Surrogate-model predictions

[ML-predicted r2SCAN+rVV10] Mg(0001)/Nb2O5(110) (remark: this method failed a lab check: a work of adhesion's change between two substrates): W_sep = 1.48 J m⁻²
[ML-predicted r2SCAN+rVV10] rock-salt LiI(110)/rhombohedral Ca2PI(10-14) interface: W_sep = 0.44 J m⁻²
[ML-predicted r2SCAN+rVV10] Cmcm Sr3Sn2O7(100) on Pm-3m PbTiO3(110): W_sep = 0.95 J m⁻²
[ML-predicted r2SCAN+rVV10] Pb(001)/SnO2-ended BaSnO3(001) (remark: this method failed a lab check: a work of adhesion's change between two substrates): W_sep = 0.98 J m⁻²
[ML-predicted r2SCAN+rVV10] marcasite-type CuSe2(010)/cubic InP(110) interface (remark: this method failed a lab check: work of separation): W_sep = 0.49 J m⁻²
[ML-predicted r2SCAN+rVV10] Fd-3m C(110) on P21/m HfS3(001): W_sep = 0.67 J m⁻²
[ML-predicted r2SCAN+rVV10] P6/mmm BaAg5(0001) on F-43m AlAs(110) (remark: this method failed a lab check: work of separation): W_sep = 1.15 J m⁻²
[ML-predicted r2SCAN+rVV10] tetragonal NbP(001)/cubic ZrRu(100) interface: W_sep = 5.94 J m⁻²
[ML-predicted r2SCAN+rVV10] cubic LaS(100)/α-Pa(101) interface: W_sep = 1.92 J m⁻²
[ML-predicted r2SCAN+rVV10] orthorhombic Cu3Sn(100)/4H SiC(10-10) interface (remark: this method failed a lab check: work of separation): W_sep = 2.38 J m⁻²
[ML-predicted r2SCAN+rVV10] rhombohedral Bi(0001)/α-Ga(001) interface: W_sep = 0.64 J m⁻²
[ML-predicted r2SCAN+rVV10] B2 YAg(110)/orthorhombic LaYO3(001) interface (remark: this method failed a lab check: work of separation): W_sep = 1.95 J m⁻²
[ML-predicted r2SCAN+rVV10] Pd(111)/Ca-ended CaZrO3(010) (remark: this method failed a lab check: a work of adhesion's change between two substrates): W_sep = 1.24 J m⁻²
[ML-predicted r2SCAN+rVV10] hexagonal Ru2B3(10-12)/hexagonal Si3N4(11-20) interface (remark: this method failed a lab check: work of separation): W_sep = 3.72 J m⁻²
[ML-predicted r2SCAN+rVV10] Cu3Au-type PaIr3(111)/cubic Rb2S(111) interface (remark: this method failed a lab check: work of separation): W_sep = 1.43 J m⁻²
[ML-predicted r2SCAN+rVV10] bcc Nb(110)/β-BaCu4S3(021) interface (remark: this method failed a lab check: work of separation): W_sep = 2.73 J m⁻²
[ML-predicted r2SCAN+rVV10] C2/m Hf2Te(100) on R-3c Ni3C(11-23): W_sep = 2.9 J m⁻²
[ML-predicted r2SCAN+rVV10] fcc Pt(111)/tetragonal VNi3(001) interface: W_sep = 5.84 J m⁻²
[ML-predicted r2SCAN+rVV10] tetragonal ZrO2(001)/orthorhombic SrSnO3(010) interface: W_sep = 1.69 J m⁻²
[ML-predicted r2SCAN+rVV10] I4/mmm TaNi2(001) on Pm-3m TmTl(110): W_sep = 3.29 J m⁻²
[ML-predicted r2SCAN+rVV10] Pm-3m TiRu(110) on Cmc21 Si2N2O(110) (remark: this method failed a lab check: work of separation): W_sep = 2.76 J m⁻²
[ML-predicted r2SCAN+rVV10] I41md TaP(001) on P63/mmc Ti3Al(10-10): W_sep = 4.65 J m⁻²
[ML-predicted r2SCAN+rVV10] L12 VRh3(111)/rock-salt NaI(100) interface (remark: this method failed a lab check: work of separation): W_sep = 0.74 J m⁻²
[ML-predicted r2SCAN+rVV10] Cmcm ScSi(010) on P-3m1 Ag2F(10-10): W_sep = 2.65 J m⁻²